Estimated by a model fitted to DFT

1. In2O3 (Ia-3), P(i) in the +1 charge state, bixbyite: ML-estimated r2SCAN activation energy for migration 1.5 eV
2. ZnTe, -1 state of Zn-site Mo with an adjacent Zn vacancy, zinc-blende: ML-predicted r2SCAN hopping barrier for long-range diffusion 1.51 eV